K2AsInCl6 (space group R3)
functional: ML-r2SCAN shifted to the HSE06 gap + SOC
birefringence at 589 nm: 0.045

InB3Pb3O9 (space group No. 2)
functional: ML-r2SCAN shifted to the HSE06 gap
birefringence at 589 nm: 0.056

C26H24Br2CoV4O8 (space group No. 2)
functional: ML-r2SCAN+rVV10 shifted to the HSE06 gap
birefringence at 589 nm: 0.208

KAlP4O12 (space group C2/m)
functional: ML-r2SCAN shifted to the HSE06 gap
birefringence at 589 nm: 0.0175

K3InS3 (space group C2/m)
functional: ML-r2SCAN+rVV10 shifted to the HSE06 gap
birefringence at 589 nm: 0.089

MgV2FeGe2O11 (space group C2/c)
functional: ML-r2SCAN shifted to the HSE06 gap
birefringence at 589 nm: 0.226

Lu6ScIn5O18 (space group Cm)
functional: ML-r2SCAN shifted to the HSE06 gap
birefringence at 589 nm: 0.0172

BaAg2GeSeO3 (space group No. 8)
functional: ML-r2SCAN+rVV10 shifted to the HSE06 gap
birefringence at 589 nm: 0.138

PbMnV2O8 (space group No. 12)
functional: ML-r2SCAN+U shifted to the HSE06 gap
birefringence at 589 nm: 0.160

NaBaYBr6 (space group No. 163)
functional: ML-r2SCAN+rVV10 shifted to the HSE06 gap
birefringence at 589 nm: 0.0066

Ge2H6Se (space group No. 96)
functional: ML-r2SCAN+rVV10 shifted to the HSE06 gap
birefringence at 589 nm: 0.059

CdInAlGeN4 (space group Pc)
functional: ML-r2SCAN+rVV10 shifted to the HSE06 gap
birefringence at 589 nm: 0.040

Na8Cu4O11 (space group P1)
functional: ML-r2SCAN+U shifted to the HSE06 gap
birefringence at 589 nm: 0.86

HgCrP2O7 (space group P21/c)
functional: ML-r2SCAN+U shifted to the HSE06 gap
birefringence at 589 nm: 0.069

CsClO4 (space group No. 141)
functional: ML-r2SCAN shifted to the HSE06 gap
birefringence at 589 nm: 0.0084

Li6V2O5(AsO4)2 (space group No. 15)
functional: ML-r2SCAN shifted to the HSE06 gap
birefringence at 589 nm: 0.097

Ca2As6O11 (space group No. 2)
functional: ML-r2SCAN shifted to the HSE06 gap
birefringence at 589 nm: 0.109

AuCrGeS3 (space group Cmcm)
functional: ML-r2SCAN shifted to the HSE06 gap
birefringence at 589 nm: 0.74

Na3N (space group P6/mmm)
functional: ML-r2SCAN shifted to the HSE06 gap
birefringence at 589 nm: 0.30

Cs3Th6MgCd3P9O40 (space group No. 21)
functional: ML-r2SCAN shifted to the HSE06 gap
birefringence at 589 nm: 0.0224

Ca6Co3Sb3Ir4S18O6 (space group No. 148)
functional: ML-r2SCAN shifted to the HSE06 gap
birefringence at 589 nm: 0.238

BiLuS3 (space group No. 160)
functional: ML-r2SCAN+rVV10 shifted to the HSE06 gap
birefringence at 589 nm: 0.201

Ba6Ru3O12Cl2 (space group No. 10)
functional: ML-r2SCAN shifted to the HSE06 gap
birefringence at 589 nm: 0.247

As2S2Se (space group No. 8)
functional: ML-r2SCAN+rVV10 shifted to the HSE06 gap
birefringence at 589 nm: 1.30